- non-crystalline B0.53Te0.47O1.73: ML-r2SCAN+rVV10 (remark: a learned potential made the glass) Young's modulus 45 GPa